Q: What does ML-r2SCAN give for the (111) face of Rh₃Ir₃La₂ (space group Fm3̄m, no. 225)?
A: The surface energy is 1.52 J/m².

Task: estimate the ML-HSE06 result for CrRe₁₄SrO₁₆ (space group Pmmm, no. 47).
Answer: predicted band gap 0.09 eV

Task: estimate the ML-RPBE result for the (100) surface of UCrGe (space group Pnma).
Answer: adsorption energy of H by RPBE -0.64 eV

Q: What does an ML model of the study of a defect (r2SCAN, against HSE06's band edges) give for interstitial Li in K6U5O15(AsO4)2 (space group P21/c) (remark: further charges may be stable)?
A: The defect's formation energy in mid-gap, under the growth that favours it is -0.12 eV.

Task: estimate the ML-r2SCAN result for LaCsSiO₄ (space group P2₁2₁2₁, no. 19) (remark: without LO-TO splitting).
Answer: highest zone-center phonon 962 cm⁻¹

Q: What does ML-r2SCAN give for CuY₄PSe₂ (space group P2/m, no. 10)?
A: The bulk modulus is 76 GPa.

Task: estimate the ML-HSE06 result for NaCrTiO4 (space group Imma).
Answer: predicted band gap 3.47 eV

Q: What does ML-r2SCAN with HSE06's shift give for amorphous Si15Ti12Se65S8 (remark: a learned potential made the glass; this method failed a lab check)?
A: The predicted Tauc gap is 1.58 eV.

Q: What does ML-r2SCAN give for NiSi2 on H-terminated diamond(001)?
A: The interface energy is 1.36 J/m².

Task: estimate the ML-r2SCAN+rVV10 result for ZnSnBi₂Te₄ (space group P2/m, no. 10).
Answer: bulk modulus 47.8 GPa

Q: What does an ML model of a dielectric-dependent hybrid+SOC give for PbTiO3/BaTiO3 on SrTiO3(001) (remark: this method failed a lab check)?
A: The electron barrier from the first layer into the second is -0.05 eV.

Q: What does ML-r2SCAN+U give for Sr2CoTaO6 (space group P21/m)?
A: The bulk modulus is 159 GPa.

Task: estimate the ML-r2SCAN result for a neutral Cs vacancy in CsPt4Ge3 (space group P4/mmm) (Cs-rich).
Answer: formation energy 1.83 eV

Task: estimate the ML-r2SCAN result for HfBeN₂ (space group Pna2₁, no. 33) (temperature: 300).
Answer: mean lattice thermal conductivity with one isotope of each element at 300 K by the Boltzmann equation in r2SCAN 10.9 W/(m K)

Q: What does ML-r2SCAN give for amorphous In43Sn29Zn17Hf11 oxide (remark: a learned potential made the glass)?
A: The static dielectric constant is 16.1.

Q: What does ML-r2SCAN give for the (In_Sc + Sc_In) defect complex in InNiSc (space group F4̄3m, no. 216) (charge: 0)?
A: The energy to exchange two nearby atoms is 1.31 eV.

Q: What does ML-r2SCAN give for Mg₁₄CuCaO₁₆ (space group Pmmm, no. 47)?
A: The shear modulus is 121 GPa.

Task: estimate the ML-HSE06 result for CaSc4O7 (space group Pmn21).
Answer: predicted band gap 4.65 eV

Task: estimate the ML-r2SCAN result for the α-Ga₂O₃ (0001)–Sc₅Pb₃ interface.
Answer: interface energy -5.02 J/m²

Task: estimate the ML-r2SCAN result for Hf at infinite dilution in Ti (space group Pm3̄n, no. 223).
Answer: heat of solution from its element 0.29 eV

Task: estimate the ML model of a learned potential result for amorphous Si–Sc–O (23.3 at.% Si, 12 at.% Sc and 64.7 at.% O).
Answer: density 2.63 g/cm³

Task: estimate the ML-r2SCAN+rVV10 result for the W (100)–monolayer SnO interface.
Answer: unrelaxed work of separation 2.70 J/m²

Q: What does ML-HSE06+SOC give for the AlₓGa₁₋ₓN (x = 0.8125)–InₓAl₁₋ₓN (x = 0.1875) heterointerface on a (0001) GaN substrate (remark: this method failed a lab check)?
A: The electron barrier from the first layer into the second is -0.73 eV.

Task: estimate the ML-HSE06 result for RbAg3O2 (space group C2/m).
Answer: formation energy -0.36 eV per atom